Values estimated by a neural network.

When Zn vacancy in Cu6Zn3P4S12 (space group R3) (in the growth that favours it most) is calculated with ML-r2SCAN with HSE06 band edges (remark: further charges may be stable), the formation energy (E$_{F}$ = E$_{g}$/2) is -0.33 eV.
We ran ML-DFT (r2SCAN) on V$_{2}$PdSb$_{3}$ (space group Immm, #71) and found that its ω$_{p}$ is 2.25 eV.